Surrogate-model predictions for known or invented materials (not calculations).

At the ML-r²SCAN with HSE06 band edges level, the point defect F_O in Ba3O7Ti2 (I4/mmm) (remark: further charges may be stable) shows a (0/+) CTL above the VBM of 3.33 eV.
At the ML-HSE level, W on Nb's site in LuNbO4 (I41/a) (remark: further charges may be stable) shows a (0/+) CTL above the VBM of 3.95 eV.
According to ML-r²SCAN+rVV10 with HSE06 band edges, the point defect Be_B in Al3BBe2S8 (C2) (remark: further charges may be stable) has a (0/+) CTL above the VBM of 0.39 eV.
At the ML-r²SCAN with HSE06 band edges level, O vacancy in Dy2Zr2O7 (P-1) (remark: further charges may be stable; 4f levels left out) shows a (0/+) CTL above the VBM of 4.25 eV.
At the ML-DD-RSH-CAM level, Se on Cs's site in CsPbVSe4 (P21/c) (remark: further charges may be stable) shows a (0/+) CTL above the VBM of 0.86 eV.
At the ML-HSE level, the point defect V_Pd in Pd3S8Sn2 (P-3m1) (remark: further charges may be stable) shows a (0/+) CTL above the VBM of 0.58 eV.
According to ML-HSE, the point defect Al_Mg in rock-salt magnesia (remark: further charges may be stable) has a (0/+) CTL above the VBM of 6.59 eV.
At the ML-r²SCAN with HSE06 band edges level, the point defect C_O in lanthanum zirconate (C2/m) (remark: further charges may be stable) shows a (0/+) CTL above the VBM of 3.20 eV.
According to ML-r²SCAN+rVV10 with HSE06 band edges, interstitial Te in Zn6Cd9Te5Se10 (P-1) (remark: further charges may be stable) has a (0/+) CTL above the VBM of 0.33 eV.
At the ML-HSE level, F on S's site in GaS (P-6m2) (remark: further charges may be stable) shows a (0/+) CTL above the VBM of 1.23 eV.
At the ML-r²SCAN with HSE06 band edges level, the point defect Ni_Li in β-lithium nitridoborate (remark: further charges may be stable) shows a (0/+) CTL above the VBM of 2.28 eV.
According to ML-r²SCAN with HSE06 band edges, N on O's site in Y3O4Br (Cmcm) (remark: further charges may be stable) has a (0/+) CTL above the VBM of 1.76 eV.
At the ML-HSE level, the point defect Nd_Sr in HfS5Sr2Zn (Cmc21) (remark: further charges may be stable; 4f levels left out) shows a (0/+) CTL above the VBM of 2.13 eV.
According to ML-r²SCAN with HSE06 band edges, the point defect Sb_Ge in Ca3Ge4 (P63/m) (remark: further charges may be stable) has a (0/+) CTL above the VBM of 0.66 eV.
At the ML-HSE level, the point defect Tm_Hg in HgS2Zn (Pmn21) (remark: further charges may be stable; 4f levels left out) shows a (0/+) CTL above the VBM of 1.48 eV.
At the ML-r²SCAN with HSE06 band edges level, Y on Ca's site in BaCaTi2O6 (Fm-3m) (remark: further charges may be stable) shows a (0/+) CTL above the VBM of 3.36 eV.